Surrogate-model predictions

crystal	method	work of separation (WoS) [J/m^2]
Ta₂O₅ (100)/orthorhombic BiVO₄ (010)	estimated r²SCAN+rVV10	1.47